These calculated values have been blurred a little, so none is exact

wurtzite GaN, 1NN complex of a single Ga vacancy with one F atom in an interstitial position by approximate HSE06 (remark: v_Ga–F_i can rearrange into a lower defect; F_i can rearrange into a lower defect) → energy lowering upon pairing, v_Ga(0) + F_i(-1) → v_Ga–F_i(-1) 1.82 eV
diamond cubic Si (Fd-3m), complex of a Ga_Si substitution and interstitial lithium by approximate HSE06 → binding energy of the neutral pair 2.08 eV
4H-SiC, nearest-neighbour configuration of the C_i defect and the As_Si substitutional defect by approximate HSE06 → fixed-charge binding energy (q = 0) 1.06 eV
zinc-blende GaAs (F-43m), complex of gallium replacing an arsenic atom and magnesium substituting for gallium by approximate HSE06 → pair binding energy for a Fermi level at mid-gap 0.11 eV
cubic In2O3, complex of Al replacing an In atom and Zn substituting for In by approximate HSE06 (remark: the host may rearrange around Al_In–Zn_In(+1); the host may rearrange around Zn_In(+1)) → binding energy for Al_In(0) + Zn_In(+1) → Al_In–Zn_In(+1) 0.57 eV
m-ZrO2, Mg on Zr's site next to N on O's site by approximate HSE06 → complex binding energy for total charge +2 3.26 eV
C (Fd-3m), As on C's site next to Mg on C's site by approximate HSE06 → complex binding energy, As_C(+1) + Mg_C(-2) → As_C–Mg_C(-1) 2.4 eV
hexagonal La2O3, Hf at a site normally held by La and N on the O sublattice on neighbouring sites by approximate HSE06 (remark: a level of Hf_La–N_O(-1) may be missing; a level of Hf_La(0) may be missing) → binding energy (positive if they attract) (Hf_La(0) + N_O(-1) → Hf_La–N_O(-1)) 0.77 eV
InGaZnO4 (P2/m), Hf_In-Sn_Ga complex, an ordered alloy by approximate HSE06 (remark: Hf_In–Sn_Ga(+2) can rearrange into a lower defect) → binding energy with the Fermi level at the valence band's top 0.05 eV
monoclinic HfO2, nearest-neighbor pair of an O_i interstitial and an O interstitial by approximate HSE06 (remark: O_i–O_i(0) is lower with its parts further apart) → binding energy associated with O_i(0) + O_i(0) → O_i–O_i(0) -0.3 eV
CuAu-I ordered InGaAs2 (P-4m2), S on As's site next to a vacancy of In, an ordered alloy by approximate HSE06 (remark: v_In can rearrange into a lower defect) → fixed-charge binding energy (q = 0) 0.82 eV
zincite (ZnO), nearest-neighbour configuration of a single H interstitial and substitutional Na on the Zn site by approximate HSE06 (remark: a level of Na_Zn may be missing) → E_B (neutral) 3.2 eV